Rough figures, taken from calculations and perturbed at random

approximate DFT-HSE06 gives Mg on Hf's site next to Ta on Hf's site in monoclinic HfO2 in P21/c a complex binding energy (positive = bound) for Mg_Hf′′ + Ta_Hf′ → (Mg_Hf-Ta_Hf)′′′ of -0.45 eV. approximate DFT-HSE06 predicts that As at the N position adjacent to a vacant Ga site in wurtzite GaN in No. 186 (remark: As_N–v_Ga(0) can rearrange into a lower defect; As_N–v_Ga can rearrange into a lower defect) has a complex binding energy (positive = bound) for neutral pair from neutral constituents of 4.25 eV. approximate DFT-HSE06 gives Cl at the O position adjacent to Si at the Zr position in monoclinic ZrO2 a complex binding energy (positive = bound) for Cl_O^{•} + Si_Zr^{×} → (Cl_O-Si_Zr)^{•} of 1.28 eV. approximate DFT-HSE06 gives Li at the Ga position adjacent to S at the O position in monoclinic Ga2O3 (remark: Li_Ga–S_O(+4) has rearranged away from the named sites; S_O(+4) may not be converged; the host may rearrange around S_O(+4)) a complex binding energy (positive = bound) for Li_Ga^{×} + S_O^{••••} → (Li_Ga-S_O)^{••••} of 6.82 eV.